These calculated values have been blurred a little, so none is exact.

When Li on Ga's site next to S on O's site in β-Ga2O3 (C2/m) (remark: Li_Ga–S_O(+4) has rearranged away from the named sites) is treated with approximate r²SCAN, the transition level ε(2+/4+) measured from the VBM is about 1.31 eV.
If you need the transition level ε(0/+) measured from the VBM for a La–C defect pair (La(Al)–C(Al)) in alpha-Al2O3, approximate HSE gives about 4.7 eV.
The transition level ε(2−/−) measured from the VBM obtained with approximate r²SCAN for Ge on Zr's site next to Nb on Zr's site in monoclinic ZrO2 (P21/c) is about 4.1 eV.
In the case of Si on La's site next to interstitial O in hexagonal La2O3 (P-3m1), the transition level ε(−/+) measured from the VBM from approximate HSE is about 1.42 eV.
Approximate r²SCAN predicts the transition level ε(2−/−) measured from the VBM for a W–Ba defect pair (W(Hf)–Ba(Hf)) in monoclinic HfO2 to be 3.4 eV.
For the transition level ε(+/3+) measured from the VBM for a H–O defect pair (H(i)–O(C)) in 4H-SiC, the approximate HSE value is 0.48 eV.
Using approximate PBE0, we find that the transition level ε(3−/2−) measured from the VBM for Si on Al's site next to Zr on Al's site in alpha-Al2O3 (R-3c) (remark: some electrons of Si_Al–Zr_Al(-3) may be the host's own) is about 8.5 eV.
When a Zr–N defect pair (Zr(Al)–N(O)) in sapphire (Al2O3) is treated with approximate r²SCAN, the transition level ε(+/2+) measured from the VBM is -0.28 eV.
We consider Mg on Si's site next to interstitial F in α-quartz SiO2 (P3221) (remark: Mg_Si–F_i(-1) can rearrange into a lower defect; Mg_Si–F_i can rearrange into a lower defect), for which the approximate PBE0 transition level ε(2−/−) measured from the VBM is about 4.3 eV.
The approximate HSE data give the transition level ε(−/0) measured from the VBM for a Ca–B defect pair (Ca(Al)–B(Al)) in AlN as about 1.43 eV.
The approximate HSE transition level ε(3−/2−) measured from the VBM for a vacancy–B defect pair (Vac(Si)–B(Ge)) in zincblende SiGe (ordered alloy structure) (remark: at or just beyond a band edge in HSE06) is 1.0 eV.
The short answer is that the approximate PBE0 transition level ε(−/0) measured from the VBM for a Si–Al defect pair (Si(Hf)–Al(Hf)) in HfZrO4 (#7, ordered alloy structure) is about 1.06 eV.
Approximate HSE transition level ε(−/0) measured from the VBM for a Cr–Zn defect pair (Cr(i)–Zn(Si)) in Si: about 1.0 eV.
Within the approximate HSE approximation, the transition level ε(−/0) measured from the VBM for a Sr atom occupying a La lattice site (Sr(La)) in hexagonal La2O3 (#164) takes the value about 0.3 eV.
In this work, the transition level ε(0/+) measured from the VBM for an Y–Al defect pair (Y(Zr)–Al(Si)) in zircon-type ZrSiO4 (remark: the host may rearrange around Al_Si–Y_Zr(+1)) at the approximate PBE0 level is 0.3 eV.
